cubic Cu(100) deposited on triclinic Ca₂V₂O₇(001) by ML-r2SCAN+rVV10 with HSE06 band edges (remark: this method failed a lab check) -> n-type Schottky barrier 0.58 eV